These calculated values have been blurred a little, so none is exact.

Method: approximate HSE06 hybrid DFT; property: binding energy (neutral defects, energy released on pairing); structure: a $\mathrm{In_{Ge}}$-$\mathrm{F_{i}}$ pair in diamond-cubic Ge; value: 0.81 eV.
Going by approximate HSE06 hybrid DFT, the segregation energy from bulk Si$_{0.75}$Ge$_{0.25}$ for an interstitial oxygen impurity at the film-substrate interface of Si$_{0.75}$Ge$_{0.25}$ on Si(110) (at a coverage of 1.19 × 10¹⁴ atoms cm⁻²) (remark: the alloy is an ordered stand-in) should be about 0.04 eV.
For the E$_{seg}$ relative to the bulk for an amorphous Ti$_{0.33}$(Si,Ge)0.67 contact on Si$_{0.5}$Ge$_{0.5}$ (sample 2) with the Ge atom at site 3 of layer 1 (coordinated to 1 Ti, 2 Ge and 1 Si) replaced by In, the approximate HSE06+SOC value is -1.04 eV.
What does approximate HSE06 hybrid DFT give for the binding energy (E$_{F}$ at midgap, energy released on pairing) of a $\mathrm{V_{O}}$-$\mathrm{H_{i}}$ pair in tetragonal SrTiO$_{3}$ (I4/mcm) (remark: sensitive to the host's soft mode; the perfect host can distort, which the reference lacks)? about 0.06 eV.
The approximate r2SCAN meta-GGA result for the migration barrier in the (0 0 1) plane of Ta interstitial migration in bulk 2H-WS$_{2}$ (q=0, unpaired electrons: 5) (remark: If the spin changes on the way, to 1 unpaired electrons, the barrier in r2SCAN could be as low as 1.19 eV; If the spin changes on the way, to 1 unpaired electrons, the barrier in HSE06 could be as low as 1.63 eV; If the spin changes on the way, to 3 unpaired electrons, the barrier in r2SCAN could be as low as 1.25 eV; If the spin changes on the way, to 3 unpaired electrons, the barrier in HSE06 could be as low as 1.65 eV) is 2.01 eV.
Method: approximate r2SCAN meta-GGA; property: segregation energy from bulk Si$_{0.25}$Ge$_{0.75}$; structure: interstitial H at the Ge/Si$_{0.25}$Ge$_{0.75}$(001) interface (at a coverage of 1.59 × 10¹⁴ atoms cm⁻²) (remark: the alloy is an ordered stand-in); value: about 0.08 eV.
Turning to diffusion of the $\mathrm{Ge_{Au}}$-$\mathrm{V_{Au}}$ complex in fcc Au, the approximate r2SCAN meta-GGA solute-vacancy binding energy (positive = attractive) amounts to 0.17 eV.
Here the (1-/2-) level relative to the valence band maximum for Si vacancy in β-Si3N4 (P63/m) (remark: v_Si can rearrange into a lower defect) is given by approximate PBE0 as 2.4 eV.
Question: For a $\mathrm{P_{Si}}$-$\mathrm{P_{Si}}$ pair in tetragonal HfSiO$_{4}$ (I4$_{1}$/amd) (remark: some electrons of P_Si–P_Si(-4) may be the host's own; P_Si–P_Si(-4) may not be converged), what is the metastable (3-/4-) level's depth below the conduction band minimum in approximate HSE06 hybrid DFT? Answer: about 1.25 eV.
Within approximate HSE06 hybrid DFT, the binding energy (neutral defects, energy released on pairing) for C on O's site next to Ti on In's site in bixbyite In2O3 (Ia-3) comes to about 0.29 eV.
Our approximate r2SCAN+rVV10 with HSE06 band edges estimate of the E$_{c}$(MoSSe) - E$_{c}$(PtTeS) for the 2D heterostructure MoSSe/PtTeS is about 0.89 eV.
Modelling Zr interstitial migration in wurtzite ZnO (q=+4) (remark: In r2SCAN another form that isn't compact lies up to 0.4 eV below the one that the barrier counts from) with approximate r2SCAN meta-GGA, one finds that the upper-bound migration barrier for 3D percolation is about 1.91 eV.
The approximate r2SCAN meta-GGA number for the (0/1-) level relative to the valence band maximum of C on N's site in wurtzite AlN (P63mc) is 1.4 eV.
For the (0/1-) level relative to the valence band maximum of As on Si's site next to a vacancy of Si in alpha-quartz SiO2 (P3221) (remark: As_Si–v_Si(-1) has rearranged away from the named sites; the host may rearrange around As_Si–v_Si(-1)), approximate PBE0 yields about 4.0 eV.
Using approximate HSE06 hybrid DFT, we find that the ΔE$_{seg}$ (bulk Si → interface) for an interstitial chlorine impurity at the film-substrate interface of Si$_{0.5}$Ge$_{0.5}$ on Si(111) (at a coverage of 1.95 × 10¹⁴ atoms cm⁻²) (remark: the alloy is an ordered stand-in) is about -0.27 eV.
The predicted (0/1-) level's depth below the conduction band minimum for a $\mathrm{Ge_{Si}}$-$\mathrm{Cl_{i}}$ pair in diamond cubic Si (Fd$\bar{3}$m) (remark: at or just beyond a band edge in HSE06), using approximate HSE06 hybrid DFT, is -0.3 eV.
Note that the approximate r2SCAN+rVV10 with HSE06 band edges E$_{c}$(Nb$_{2}$O$_{5}$) - E$_{c}$(ZnS) for the Nb$_{2}$O$_{5}$(100)/cubic ZnS(110) interface is about -2.2 eV.
